Compound, Symmetry, Functional, Remark, Result
amorphous Zr28.9Al11.3O29.9N29.9, -, ML-r²SCAN+rVV10, a learned potential made the glass, ρ 5.04 g/cm^3
"junction between β-Al0.75In0.5Ga0.75O3 and β-AlInxGa1−xO3 (x = 0.25), (−201) orientation, at the in-plane lattice constant of β-Al1.25Ga0.75O3", -, an ML model of a dielectric-dependent hybrid+SOC, this method failed a lab check, Ev(β-Al0.75In0.5Ga0.75O3) - Ev(β-AlIn0.25Ga0.75O3) 0.37 eV
WSi2 on Ge(001), -, ML-r2SCAN, -, specific interface energy γi 1.92 J/m²
P63mc GaN(10-10) on P4/nmm CaHI(001), -, ML-r²SCAN+rVV10 with HSE06 band edges, -, Ev(GaN) - Ev(CaHI) 0.60 eV
"junction between β-Ga2O3 and β-(AlxGa1−x)2O3 (x = 0.625), (010) orientation, at the in-plane lattice constant of β-In0.25Ga1.75O3", -, an ML model of a dielectric-dependent hybrid+SOC, this method failed a lab check, Ec(β-Al1.25Ga0.75O3) - Ec(β-Ga2O3) 1.22 eV
La4Ga5Si5Pt8(12-1) slab, #6, ML-PBEsol, -, WF 3.95 eV
Fe2Co4ZnGa, #123, ML-r2SCAN, -, ΔEf -0.15 eV per atom
monolayer SnSe on Nb(110), -, ML-r²SCAN+rVV10 with HSE06 band edges, this method failed a lab check, Ec − EF at the interface 0.73 eV